# ML estimates for real and hypothetical materials (not simulated directly)

1. BiGaO<sub>3</sub>/SrZr<sub>0.5</sub>Sn<sub>0.5</sub>O<sub>3</sub> heterojunction, strained to Ba<sub>0.5</sub>Sr<sub>0.5</sub>TiO<sub>3</sub> (001): an ML model of a dielectric-dependent hybrid + spin-orbit coupling (remark: this method failed a lab check) ΔE<sub>v</sub> (BiGaO<sub>3</sub> relative to SrZr<sub>0.5</sub>Sn<sub>0.5</sub>O<sub>3</sub>) 1.54 eV
2. CaHfO3/NaSbO3 on AgNbO3(001): an ML model of a dielectric-dependent hybrid + spin-orbit coupling (remark: this method failed a lab check) ΔE<sub>v</sub> (CaHfO<sub>3</sub> relative to NaSbO<sub>3</sub>) 0.47 eV
3. CaSn0.75Ge0.25O3/LaAlO3 on BaTiO3(001): an ML model of a dielectric-dependent hybrid + spin-orbit coupling (remark: this method failed a lab check) ΔE<sub>v</sub> (CaSn<sub>0.75</sub>Ge<sub>0.25</sub>O<sub>3</sub> relative to LaAlO<sub>3</sub>) -0.68 eV
4. β-Al<sub>1.5</sub>Ga<sub>0.5</sub>O<sub>3</sub>/β-AlIn<sub>0.5</sub>Ga<sub>0.5</sub>O<sub>3</sub> heterojunction, strained to β-Al<sub>0.75</sub>In<sub>0.5</sub>Ga<sub>0.75</sub>O<sub>3</sub> (010): an ML model of a dielectric-dependent hybrid + spin-orbit coupling (remark: this method failed a lab check) ΔE<sub>v</sub> (β-Al<sub>1.5</sub>Ga<sub>0.5</sub>O<sub>3</sub> relative to β-AlIn<sub>0.5</sub>Ga<sub>0.5</sub>O<sub>3</sub>) -0.05 eV
5. BaSnO<sub>3</sub>/K<sub>0.5</sub>Ag<sub>0.5</sub>NbO<sub>3</sub> heterojunction, strained to SrHfO<sub>3</sub> (001): an ML model of a dielectric-dependent hybrid + spin-orbit coupling (remark: this method failed a lab check) ΔE<sub>v</sub> (BaSnO<sub>3</sub> relative to K<sub>0.5</sub>Ag<sub>0.5</sub>NbO<sub>3</sub>) -0.83 eV
6. SrZrO<sub>3</sub>/Ba<sub>0.5</sub>Pb<sub>0.5</sub>Hf<sub>0.75</sub>Ti<sub>0.25</sub>O<sub>3</sub> heterojunction, strained to LaInO<sub>3</sub> (001): an ML model of a dielectric-dependent hybrid + spin-orbit coupling (remark: this method failed a lab check) ΔE<sub>v</sub> (SrZrO<sub>3</sub> relative to Ba<sub>0.5</sub>Pb<sub>0.5</sub>Hf<sub>0.75</sub>Ti<sub>0.25</sub>O<sub>3</sub>) -0.98 eV
7. BaTiO<sub>3</sub>/Ca<sub>0.5</sub>Pb<sub>0.5</sub>SnO<sub>3</sub> heterojunction, strained to SrTiO<sub>3</sub> (001): an ML model of a dielectric-dependent hybrid + spin-orbit coupling (remark: this method failed a lab check) ΔE<sub>v</sub> (BaTiO<sub>3</sub> relative to Ca<sub>0.5</sub>Pb<sub>0.5</sub>SnO<sub>3</sub>) -0.58 eV
8. LaScO<sub>3</sub>/SrSnO<sub>3</sub> heterojunction, strained to Y<sub>0.5</sub>Bi<sub>0.5</sub>ScO<sub>3</sub> (001): an ML model of a dielectric-dependent hybrid + spin-orbit coupling (remark: this method failed a lab check) ΔE<sub>v</sub> (LaScO<sub>3</sub> relative to SrSnO<sub>3</sub>) 0.72 eV